Estimates, from a fitted model

Columns: ML-estimated Debye temperature [K]; ML-estimated point of fusion [kelvin]; ML-estimated compression modulus [GPa]; ML-estimated highest zone-center phonon frequency [cm-1]; ML-estimated enthalpy of formation [eV/atom]
Ba3Ag3BiAs4 = 210 1268 49 190 -0.72
Ca₃Ir₄In₄ (I-43m, no. 217) = 220 1496 110 250 -0.48
BaLaAgTe₂Se = 190 1468 40 160 -1.60
ZnH2 = 330 417 23 1800 0.04
Hf₀.₉₈Ti₀.₀₂N₀.₉₇O₀.₀₁ = 430 3516 270 540 -1.94
NaNiNO₄ = 390 913 45 1400 -1.02
CaCd2Fe5Rh15O22 = 390 1447 220 620 -1.11
S₂O (P4/nmm, no. 129) = 190 338 8 880 -0.53
FeZn = 370 1308 120 240 -0.04
TiCrSb = 330 1556 100 290 -0.39
LuGa₅Fe = 330 1213 100 280 -0.37
Zn₀.₇₄Cd₀.₂₆S = 300 1674 72 330 -0.97
Nd5Hf2NbO14 = 420 2378 140 800 -3.69
ZnCo₃Au = 310 1276 170 260 -0.05
RhN = 460 1704 290 610 0.08
W₂Pt₄O = 270 1835 300 370 -0.51
ZrNi2Sn0.95Si0.05 = 300 1739 140 230 -0.61
Cr₁.₉₉V₁.₀₁Si = 630 2014 190 440 -0.37
BaMn₂ = 180 1100 35 230 0.10
HfSiNi = 440 2106 180 400 -0.90
Er₀.₉₅Pr₀.₀₅ = 190 1646 44 140 -0.08
NbF₂ (Fd-3m, no. 227) = 320 1312 90 480 -2.51
ZnRu = 380 1641 190 230 -0.07
LaFe₄Al₇.₇₅In₀.₂₅ = 470 1545 110 400 -0.36